Surrogate-model predictions

[estimated r2SCAN+rVV10] Au(110) [Fm-3m]/Ni3Sn4(100) [C2/m]: work of interfacial separation = 2.7 J/m²
[estimated r2SCAN+rVV10] Sr(001) deposited on rutile-structured GeO2(110) (remark: this method failed a lab check: a work of adhesion's change between two substrates): work of separation (WoS) = 2 J/m²
[estimated r2SCAN+rVV10] RuB2(110) [Pmmn]/K(100) [Im-3m]: work of interfacial separation = 1.3 J/m²
[estimated r2SCAN+rVV10] CaNb2O6(010) [Pbcn]/ZrO2(110) [Fm-3m]: work of interfacial separation = 2 J/m²
[estimated r2SCAN+rVV10] LiPd(0001) [P-6m2]/MgSiN2(100) [Pna21] (remark: this method failed a lab check: work of separation): work of interfacial separation = 2 J/m²
[estimated r2SCAN+rVV10] Cmcm ZrSi2(021) on R-3m Sb(0001): work of interfacial separation = 0.7 J/m²
[estimated r2SCAN+rVV10] Mo(100) [Im-3m]/Ti5Te4(110) [I4/m]: work of interfacial separation = 2.4 J/m²
[estimated r2SCAN+rVV10] FeSn(20-21) [P6/mmm]/Nb3Si(100) [P42/n]: work of interfacial separation = 2.9 J/m²
[estimated r2SCAN+rVV10] Nb5Si3(110) [I4/mcm]/RbAu(110) [Pm-3m] (remark: this method failed a lab check: work of separation): work of interfacial separation = 1.5 J/m²
[estimated r2SCAN+rVV10] Fe(100) [Im-3m]/NdGa2(10-12) [P6/mmm]: work of interfacial separation = 3.1 J/m²
[estimated r2SCAN+rVV10] Ir3Si(101) [I4/mcm]/Ca2Ge(001) [Pnma] (remark: this method failed a lab check: work of separation): work of interfacial separation = 2.7 J/m²
[estimated r2SCAN+rVV10] Ir3Si(101) [I4/mcm]/Sr3Ti2O7(001) [I4/mmm] (remark: this method failed a lab check: work of separation): work of interfacial separation = 1.1 J/m²
[estimated r2SCAN+rVV10] P4/mmm CoPt(101) on I4/mcm Hf2Si(211): work of interfacial separation = 4.3 J/m²
[estimated r2SCAN+rVV10] ZrRu(110) [Pm-3m]/ZnS(110) [F-43m] (remark: this method failed a lab check: work of separation): work of interfacial separation = 2.3 J/m²
[estimated r2SCAN+rVV10] AgScSe2(0001) [P-3m1]/SrZnO2(100) [Pnma]: work of interfacial separation = 1 J/m²
[estimated r2SCAN+rVV10] BaBr2(001) [Pnma]/SbI3(01-12) [R-3]: work of interfacial separation = 0.2 J/m²